Machine-learning estimates, not calculations

* monoclinic ZrO2, Ga substituting for Zr next to the Cu_Zr substitutional defect: surrogate HSE06 binding energy for all-neutral constituents 1.16 eV
* monoclinic HfO2, Sc_Hf substitutional defect as a nearest neighbour of the Co_i defect: estimated HSE06 binding energy of the neutral pair 4.03 eV
* silicon, zinc on the silicon site beside beryllium substituting for silicon: ML-predicted HSE06 pair binding energy for a Fermi level at the conduction band's bottom -0.62 eV
* wurtzite GaN in P63mc, Fe on Ga's site next to interstitial K: ML-HSE06 binding energy for E_F pinned at mid-gap 0.11 eV
* corundum (Al2O3), substitutional Sc on the Al site directly beside Cl at a site normally held by O: ML-estimated HSE06 binding energy (positive if they attract) (between neutral defects) 1.13 eV
* bixbyite In2O3 in Ia-3, Be at an In site beside As replacing an O atom: surrogate HSE06 neutral binding energy 2.69 eV
* zinc-blende InP, one Mo atom in place of a host In atom next to O substituting for P: ML-HSE06 binding energy (positive if they attract) (Fermi level at the valence band's top) -0.5 eV
* 4H-SiC, Ga substituting for Si paired with a Ni interstitial: ML-estimated HSE06 neutral binding energy 1.7 eV
* rutile TiO2 in P42/mnm, substitutional Si on the Ti site adjacent to a single F atom replacing O: estimated HSE06 pair binding energy at total charge 0 0 eV
* diamond (C), complex of one O atom in place of a host C atom and an extra K atom between lattice sites at nearest-neighbour separation: estimated HSE06 charge-conserving binding energy for O_C(-2) + K_i(+1) → O_C–K_i(-1) 5.13 eV
* α-quartz SiO2, C at an interstitial site immediately neighbouring Mg on the Si sublattice: estimated HSE06 pair binding energy at total charge -1 3.24 eV
* Hf0.5Zr0.5O2 in hafnia's polar orthorhombic form, with Hf and Zr in alternate (001) planes, W occupying one Hf site and Cd occupying one Hf site side by side: estimated HSE06 binding energy of the pair in charge state -2 0.13 eV